All results below come from a machine-learned surrogate that estimates what the named method would give; none is a calculation or measurement. Some random noise has been added.

The ML-predicted HSE06 functional places the binding energy (positive if they attract) (between neutral defects) for a phosphorus-on-zirconium substitution neighboring an antimony-on-oxygen substitution in monoclinic zirconia at 4.14 eV.
Turning to a complex of a manganese-for-zirconium substitution and an interstitial chromium atom (Mn(Zr)–Crᵢ) in ordered Hf₀.₅Zr₀.₅O₂ (No. 7, chemically ordered alloy), the ML-predicted HSE06 binding energy E_b for neutral pair from neutral constituents (positive means attraction) amounts to 6.7 eV.
The ML-predicted HSE06 result for the E_bind for neutral pair from neutral constituents (isolated defects minus complex) of the Ta-Co pair (Ta_i–Co_i) in HfSiO4 (I41/amd) is about 1.5 eV.
The table lists the ML-predicted HSE06 complex binding energy for neutral pair from neutral constituents (isolated defects minus complex) for Mo$_{\mathrm{Zn}}$–Ba$_{\mathrm{Zn}}$ in ZnO as 0.5 eV.
The ML-predicted HSE06 prediction for the binding energy (positive if they attract) (between neutral defects) of the (Nb_W + N_Se) complex in 2H-WSe2 (P63/mmc) is about 0.4 eV.
The association energy (neutral pair from neutral constituents, energy released on pairing) that ML-predicted HSE06 assigns to the Mn_i–Sb_S complex in 2H-MoS2 is 1.05 eV.
ML-predicted HSE06 predicts the complex binding energy (neutral defects, isolated defects minus complex) for Zn replacing Si neighboring the C vacancy in 3C-SiC to be about 3.9 eV.
Entry for a vacancy of As next to P on Ga's site in zinc-blende GaAs (F-43m): ML-predicted HSE06 binding energy E_b for neutral defects (positive means attraction) = 2.6 eV.
In the ML-predicted HSE06 description of a nearest-neighbor Ti(Y)–O(i) pair in cubic yttrium sesquioxide (Ia-3, no. 206), the binding energy (positive if they attract) (between neutral defects) is about 4.7 eV.
Density functional theory with ML-predicted HSE06 puts the binding energy (energy cost of separating the pair) for neutral defects for a vacancy of Ga next to B on Ga's site in zinc-blende GaP (F-43m) at 0.1 eV.
In the ML-predicted HSE06 description of Nb on La's site next to interstitial Al in hexagonal La2O3 (P-3m1), the binding energy (positive if they attract) (between neutral defects) is 1.03 eV.
Result for a vacancy of B next to interstitial Sc in h-BN (P63/mmc), ML-predicted HSE06 level, association energy for neutral pair from neutral constituents (> 0 is attractive): 9.6 eV.
With ML-predicted HSE06, the E_b (neutral pair from neutral constituents, positive means attraction) for the vacancy–W complex (V_Zn–W_Zn) in IGZO (InGaZnO₄) (P2/m, atomically ordered alloy) is 4.6 eV.
The ML-predicted HSE06 functional places the binding energy (positive if they attract) (between neutral defects) for a Cl–Nb defect pair (Cl_As–Nb_i) in CuAu-type In0.5Ga0.5As (ordered alloy) at 0.6 eV.
For a silver–antimony defect pair (Ag_i–Sb_F) in cubic calcium fluoride, ML-predicted HSE06 gives the complex binding energy for neutral defects (isolated defects minus complex) as 4.0 eV.
Result for F_i-N_As in CuAu-I ordered GaInAs2 (P-4m2, an ordered alloy), ML-predicted HSE06 level, binding energy for neutral pair from neutral constituents (positive means attraction): about 0.7 eV.
This section concerns Ni at an interstitial site adjacent to Ru at an interstitial site in o-HfO2 (Pca2_1), whose association energy for neutral pair from neutral constituents (positive if bound) in ML-predicted HSE06 is 0.35 eV.
In ML-predicted HSE06, the complex binding energy for neutral pair from neutral constituents (energy cost of separating the pair) associated with a Ti–H defect pair (Ti_i–H_i) in alpha-aluminum(III) oxide (R-3c) is about 1.5 eV.
